Rough figures, taken from calculations and perturbed at random

ZB InP, O occupying one P site in the first coordination shell of P occupying one In site by approximate HSE06 -> pair binding energy (O_P(+1) + P_In(+2) → O_P–P_In(+3)) 0.68 eV
4H-SiC in P63mc, nitrogen atom occupying a carbon site next to a V_C vacancy by approximate HSE06 -> binding energy (positive if they attract) (Fermi level at the valence band's top) -0.68 eV
monoclinic HfO2, Al_Hf substitution paired with lutetium at a hafnium site by approximate HSE06 (remark: the host may rearrange around Al_Hf–Lu_Hf(0)) -> binding energy (positive if they attract) (Al_Hf(0) + Lu_Hf(0) → Al_Hf–Lu_Hf(0)) 1.84 eV
cubic diamond (C), complex of the carbon vacancy and interstitial hydrogen by approximate HSE06 -> location of ε(+1/0) above the valence band edge 0.61 eV
monoclinic Ga2O3, zinc atom occupying a gallium site next to a lithium interstitial by approximate HSE06 -> charge-conserving binding energy for Zn_Ga(0) + Li_i(+1) → Zn_Ga–Li_i(+1) 0.11 eV
zinc-blende GaP, interstitially diffusing W, q = 0 by approximate HSE06 (remark: If the spin changes on the way, to 2 unpaired electrons, the barrier in r2SCAN in the smaller cell could be as low as 2.00 eV; If the spin changes on the way, to 4 unpaired electrons, the barrier in r2SCAN could be as low as 1.76 eV; If the spin changes on the way, to 4 unpaired electrons, the barrier in HSE06 could be as low as 1.84 eV) -> migration enthalpy (in all three dimensions) 2.03 eV
α-Al2O3, N_O substitution beside a Hf_Al substitution by approximate HSE06 -> position of the 0/-1 level above the VBM 7.53 eV
hexagonal La2O3, Y substituting for La beside a Hf atom occupying a La site by approximate HSE06 -> charge transition level (+1/0) below the conduction band minimum 0.58 eV
SiO2, C interstitial carrying total charge 0, α-quartz by approximate HSE06 (remark: The r2SCAN search in 72 sites also met a path whose top is at only about 2.5 eV; The lowest form's or the saddle's largest moves, in the smaller cell and then in HSE06, add up to over 0.8 Å, so HSE06's value is less sure) -> migration barrier (in all three dimensions) 3.15 eV
zircon (ZrSiO4), N_O-V_O complex by approximate HSE06 -> pair binding energy at total charge +2 0.62 eV
InGaZnO4 in P2/m, N occupying one O site and Ga occupying one Zn site on neighbouring sites, an ordered alloy by approximate HSE06 -> binding energy of the 0 complex 0.94 eV
cuprite Cu2O, Cl on O's site next to a vacancy of Cu by approximate HSE06 -> pair binding energy (Cl_O(+1) + v_Cu(-1) → Cl_O–v_Cu(0)) 1.49 eV
diamond cubic Si in Fd-3m, 1NN complex of Zn occupying one Si site with Ge on the Si sublattice by approximate HSE06 -> (0/-1) level measured from the valence band maximum 0.46 eV
2H-WSe2, Cl substituting for Se next to Re on the W site by approximate HSE06 -> +1/0 level below the conduction band minimum 0.47 eV
Hf0.5Zr0.5O2 in hafnia's polar orthorhombic form, with Hf and Zr in alternate (001) planes, Al on Hf's site next to Si on Hf's site by approximate HSE06 (remark: the host may rearrange around Al_Hf–Si_Hf(+2); the host may rearrange around Al_Hf(+1)) -> complex binding energy, Al_Hf(+1) + Si_Hf(+1) → Al_Hf–Si_Hf(+2) 1.18 eV
h-BN in P63/mmc, C atom occupying a N site next to C at a N site by approximate HSE06 -> transition level above valence band (0/-1) 1.75 eV
hafnon (HfSiO4), one Si atom in place of a host Hf atom immediately neighbouring the Hf monovacancy by approximate HSE06 -> binding energy (positive if they attract) (Si_Hf(0) + v_Hf(0) → Si_Hf–v_Hf(0)) 2.13 eV
rock-salt MgO, B on the Mg site next to a missing Mg atom by approximate HSE06 -> pair binding energy for a Fermi level at the valence band's top 0.67 eV
monoclinic ZrO2, Ca at a Zr site paired with a Si_Zr substitution by approximate HSE06 (remark: the host may rearrange around Ca_Zr–Si_Zr(0); the host may rearrange around Ca_Zr(0)) -> binding energy (positive if they attract) (Ca_Zr(0) + Si_Zr(0) → Ca_Zr–Si_Zr(0)) 0.86 eV
rhombohedral LiTaO3, mobile interstitial Pd [0] by approximate r2SCAN (remark: In r2SCAN a form with the displaced host atom further from the guest, or the host further rearranged, lies up to 0.4 eV below the lowest compact form) -> long-range migration barrier (within the (0 0 1) plane) 0.82 eV
ZnO in P63mc, interstitially diffusing B [+3], wurtzite by approximate r2SCAN -> migration barrier (within the (0 0 1) plane) 1.06 eV
Si2N2O in Cmc21, H at an interstitial site in the first coordination shell of B substituting for Si by approximate HSE06 -> +1/0 level, VBM-referenced 0.52 eV
diamond-cubic Ge, vacant Ge site and the Ge monovacancy side by side by approximate HSE06 -> (-3/-4) level measured from the valence band maximum 0.47 eV
fcc Ni, Pt_Ni–V_Ni pair by approximate r2SCAN -> kinetic barrier to long-range diffusion (in all three dimensions) 1.42 eV